Machine-learning estimates, not calculations

ML-HSE06 run on α-Al2O3 in R-3c, complex of Te substituting for O and an extra, interstitial O atom (remark: shallow levels aren't counted) finished: ε(+4/+3) − E_V = 0.68 eV
estimated HSE06 run on α-quartz SiO2, nearest-neighbor pair of an extra, interstitial Si atom and B replacing a Si atom finished: fixed-charge binding energy (q = -2) = -0.16 eV
ML-predicted HSE06 run on InGaZnO4 in P2/m, nearest-neighbor pair of a vacancy on the In site and Al on the In site, an ordered alloy finished: complex binding energy, Al_In(+1) + v_In(0) → Al_In–v_In(+1) = 0.84 eV
ML-HSE06 run on zinc-blende ZnSe, 1NN complex of Re on the Zn sublattice with an extra Se atom between lattice sites (remark: shallow levels aren't counted) finished: thermodynamic 0/-1 level above the valence band = 2.27 eV
ML-estimated HSE06 run on C in Fd-3m, Mg_C substitution paired with Re in place of one C atom finished: binding energy of the pair in charge state 0 = 4.96 eV
estimated HSE06 run on bixbyite Sc2O3, nearest-neighbor pair of an Y_Sc substitution and substitutional B on the Sc sublattice (remark: shallow levels aren't counted) finished: E(+2/+1) − E_VBM = 0.42 eV
estimated HSE06 run on monoclinic HfO2, P at a site normally held by Hf and In substituting for Hf side by side finished: reaction energy gain for In_Hf(0) + P_Hf(+1) → In_Hf–P_Hf(+1) = 0.57 eV
surrogate r2SCAN run on Si3N4 in P63/m, O migration by the vacancy mechanism, β-phase, on N's site, paired with a vacancy of N, charge 0 finished: long-range migration barrier = 5.21 eV